Properties predicted by machine learning for real and hypothetical materials (not first-principles results).

cubic AlAs (110) with a cubic ErSb (100) overlayer | ML-r2SCAN+rVV10 (remark: this method failed a lab check) | work of separation 0.5 J/m²
cubic LuMg (110) with a body-centered cubic Nb (110) overlayer | ML-r2SCAN+rVV10 (remark: this method failed a lab check) | work of separation 3.0 J/m²
Fddd TiGe2(001) on I41/amd ZrSiO4(110) | ML-r2SCAN+rVV10 (remark: this method failed a lab check) | work of separation 1.0 J/m²
tetragonal Ba2PbO4 (110) with a cubic TiPtSn (110) overlayer, fit 2 | ML-r2SCAN+rVV10 (remark: this method failed a lab check) | work of separation 2.9 J/m²
cubic CaS (100) with a cubic CsAu (100) overlayer | ML-r2SCAN+rVV10 (remark: this method failed a lab check) | work of separation 0.5 J/m²
tetragonal ScVO4 (100) with a Mn5Si3-type Y5Si3 (10-10) overlayer | ML-r2SCAN+rVV10 (remark: this method failed a lab check) | work of separation 2.4 J/m²
tetragonal AgIn5Se8 (001) with a rhombohedral KDyS2 (10-14) overlayer | ML-r2SCAN+rVV10 (remark: this method failed a lab check) | work of separation 0.5 J/m²
cubic InP (110) with a cubic BaO (100) overlayer | ML-r2SCAN+rVV10 (remark: this method failed a lab check) | work of separation 0.6 J/m²
cubic Mg2Sn (110) with a face-centered cubic Rh (110) overlayer | ML-r2SCAN+rVV10 (remark: this method failed a lab check) | work of separation 3.5 J/m²
P42/mnm RuO2(110) on Im-3m Ta(110) | ML-r2SCAN+rVV10 (remark: this method failed a lab check) | work of separation 5.3 J/m²
Cu3Au-type VIr3 (100) with a rhombohedral AgScO2 (0001) overlayer | ML-r2SCAN+rVV10 (remark: this method failed a lab check) | work of separation 2.5 J/m²
rhombohedral Al2O3 (01-12) with a tetragonal AgGaS2 (103) overlayer, fit 3 | ML-r2SCAN+rVV10 (remark: this method failed a lab check) | work of separation 0.9 J/m²
Im-3m K(100) on Pnma CuSbS2(001) | ML-r2SCAN+rVV10 (remark: this method failed a lab check) | work of separation 1.2 J/m²
tetragonal InGaP2 (100) [zincblende (110)] with a cubic RuTe2 (110) overlayer | ML-r2SCAN+rVV10 (remark: this method failed a lab check) | work of separation 1.3 J/m²
tetragonal TaRu (101) with a tetragonal NbP (101) overlayer | ML-r2SCAN+rVV10 (remark: this method failed a lab check) | work of separation 4.1 J/m²
hexagonal MgB2 (0001) with a monoclinic Ni3Sn4 (001) overlayer | ML-r2SCAN+rVV10 (remark: this method failed a lab check) | work of separation 2.9 J/m²
cubic InP (111)B with a cubic Mo3Si (111) overlayer | ML-r2SCAN+rVV10 (remark: this method failed a lab check) | work of separation 3.8 J/m²
rhombohedral InBO3 (10-14) with a trigonal PtS2 (0001) overlayer | ML-r2SCAN+rVV10 (remark: this method failed a lab check) | work of separation 0.4 J/m²
cubic SiC2N4 (100) with a hexagonal Ta2GaC (0001) overlayer, fit 4 | ML-r2SCAN+rVV10 (remark: this method failed a lab check) | work of separation 2.6 J/m²
hexagonal WS2 (0001) with an InSe (0001) [P6_3/mmc] overlayer | ML-r2SCAN+rVV10 (remark: this method failed a lab check) | work of separation 0.3 J/m²
polar orthorhombic ZrO2 (110) with an orthorhombic MgSiN2 (010) overlayer, fit 2 | ML-r2SCAN+rVV10 (remark: this method failed a lab check) | work of separation 2.3 J/m²
hexagonal SrAgP (10-10) with a cubic ZrRu (110) overlayer | ML-r2SCAN+rVV10 (remark: this method failed a lab check) | work of separation 2.0 J/m²
monoclinic MgV2O6 (201) with a hexagonal NbN (10-12) overlayer | ML-r2SCAN+rVV10 (remark: this method failed a lab check) | work of separation 3.1 J/m²
monoclinic MgV2O6 (001) with a SiO2 (110) [I-42d] overlayer | ML-r2SCAN+rVV10 (remark: this method failed a lab check) | work of separation 1.7 J/m²
F-43m SiC(110) on Fd-3m MgAl2O4(110) | ML-r2SCAN+rVV10 (remark: this method failed a lab check) | work of separation 2.3 J/m²
Cmcm YGe(111) on Fm-3m TaN(100) | ML-r2SCAN+rVV10 (remark: this method failed a lab check) | work of separation 1.9 J/m²
hexagonal SrAgP (0001) with a face-centered cubic Au (111) overlayer | ML-r2SCAN+rVV10 (remark: this method failed a lab check) | work of separation 1.4 J/m²
P63/mcm Hf5Ge3(10-10) on R-3m RbLuSe2(10-11) | ML-r2SCAN+rVV10 (remark: this method failed a lab check) | work of separation 1.1 J/m²
P-3c1 Mg4Ta2O9(0001) on Fm-3m Na2S(110) | ML-r2SCAN+rVV10 (remark: this method failed a lab check) | work of separation 1.1 J/m²
orthorhombic OsAs2 (001) with a cubic Si (110) overlayer, fit 2 | ML-r2SCAN+rVV10 (remark: this method failed a lab check) | work of separation 2.7 J/m²
tetragonal GeO2 (110) with a normal spinel MgIn2S4 (100) overlayer | ML-r2SCAN+rVV10 (remark: this method failed a lab check) | work of separation 0.9 J/m²
α-Ti3AlC2 (0001) with a cubic TaC (100) overlayer | ML-r2SCAN+rVV10 (remark: this method failed a lab check) | work of separation 3.9 J/m²